crystal & space group & system & functional & remark & result \\
\hline
amorphous Sb35Ge5Te60 & - & - & an ML model of a learned potential & - & volumetric mass density 5.96 g/cc \\
tetragonal ordered Ba$_{0.8}$Ca$_{0.2}$O & I4/m & - & ML-HSE06 & - & optical permittivity ε$_{opt}$ 3.69 \\
MgCdZn2Se4 & I-42m & Pm on Cd's site, in the growth that favours it most & ML-r²SCAN+rVV10 with HSE06 band edges & further charges may be stable & defect formation energy E^f for a mid-gap Fermi level 1.00 eV \\
tetragonal dicopper sulfide & - & H$_{\mathrm{i}}$ center & ML-r²SCAN with HSE06 band edges & further charges may be stable & (0/−1) defect level above the top of the valence band 1.11 eV \\
orthorhombic BaBiSe$_{4}$B & Pnma & V$_{\mathrm{Ba}}$ migration, ion charge: 2, path: the easiest & ML-HSE06 on a learned potential's paths & - & diffusion barrier 1.21 eV \\
monoclinic Ni$_{2}$RaO$_{4}$ & P2$_{1}$/c & - & ML-r²SCAN+U and HSE06 & - & optical permittivity ε$_{opt}$ 4.81 \\
monolayer GeSe on Zn(0001) & - & - & ML-r²SCAN+rVV10 with HSE06 band edges & this method failed a lab check & n-type Schottky barrier 0.81 eV \\
NaTa0.25Nb0.75O3/NaTa0.5Sb0.5O3 on PrScO3(001) & - & - & an ML model of a dielectric-dependent hybrid + spin-orbit coupling & this method failed a lab check & conduction band lineup (NaTa$_{0.5}$Sb$_{0.5}$O$_{3}$ measured from NaTa$_{0.25}$Nb$_{0.75}$O$_{3}$) 0.89 eV \\